formula; symmetry; system; theory; remark; result
ordered Cs₀.₅K₀.₅Rb₂SbTe₂O₂; P3; -; ML-r2SCAN+rVV10; -; spin-orbit-corrected cohesive energy E_coh 3.25 eV per atom
Zr3Ni8Au; P3m1; -; ML-r2SCAN; -; imaginary dielectric function ε2 (interband only) at 1.5 eV 40.3
ZrV₂S₆; P2/c; at a temperature of 300 K; ML-r2SCAN+rVV10; -; percentage contribution of tunneling to thermal conductivity 5.6
BaCa₂Al₂Ge₂; Immm; -; ML-r2SCAN; -; Poisson's ratio (μ) 0.198
YMo₂SbO₉; C2/c; N-for-O substitution (N_O); ML-HSE06; further charges may be stable; (0/-) thermodynamic transition level below the conduction band edge 2.73 eV
ZnCaMoO4; C2/c; -; ML-r2SCAN+U; -; C33 226 GPa
BaMo2O7; Pa-3; -; ML-r2SCAN; -; magnetization M 0.000 μB/atom
Sr₈Fe₃N₈; C2/m; -; ML-r2SCAN; -; max. plasma freq. 0.81 eV
RbLiCeCl₆; P3̄1c; -; ML-r2SCAN+rVV10 shifted to the HSE06 gap; -; n(0) 1.71
NbVB; Pnma; (001) facet; ML-r2SCAN; -; mean tensile surface stress (τ11 + τ22)/2 2.51 N/m
Y₅SiSe₄; I4/m; -; ML-r2SCAN+rVV10; -; lowest free-carrier plasma energy 4.26 eV
LiMnSiO₄; P1̄; -; ML-r2SCAN+U; -; tensile modulus 154 GPa
Dy₂Lu₂W₃O₁₅; R3̄c; -; ML-r2SCAN; 4f levels left out; r²SCAN bandgap excluding SOC 3.92 eV
MgTe (magnesium telluride); P4₃32; neutral missing Mg atom (v_Mg), Mg-rich; ML-r2SCAN; -; formation energy before relaxation 4.35 eV
Co₃OAl₄; P4/mmm; -; ML-r2SCAN; -; C11 311 GPa
SrZnOS (strontium zinc oxysulfide); Pca2₁; -; ML-r2SCAN; -; valence-band separation Ev1 − Ev2 0.009 eV
C₉H₁₂IN₃O₄; P1̄; -; ML-r2SCAN+rVV10 shifted to the HSE06 gap; -; refractive index at 589 nm 1.91
Zr₃Co₈Cu; R3̄m; -; ML-r2SCAN; -; imaginary dielectric function ε2 (interband only) at 0.5 eV 95
Ba₂CaWO₆(112) covered by TiO₂(112) [I4₁/amd]; -; -; ML-r2SCAN+rVV10 with HSE06 band edges; -; Ec(TiO₂) - Ec(Ba₂CaWO₆) -0.53 eV
C₇H₉BrN₄O₂; P1̄; -; ML-r2SCAN with spin–orbit coupling; -; conduction-band spin-splitting coefficient α 0.0000 eV Å
Ra₃Lu₂O₆; Cmce; -; ML-r2SCAN; -; estimated smallest direct band-gap energy Eg,dir 2.83 eV
Y₂Mg₄TaPd₄Pt₆; Cm; -; ML-r2SCAN; -; DOS at the Fermi level 0.350 per eV per atom
La2Dy2Sc12MnRu; F-43m; -; ML-r2SCAN; -; total solar absorptance of an opaque surface 41.8 %
CuNi₃S₄; P4̄m2; -; ML-r2SCAN; -; C44 22.4 GPa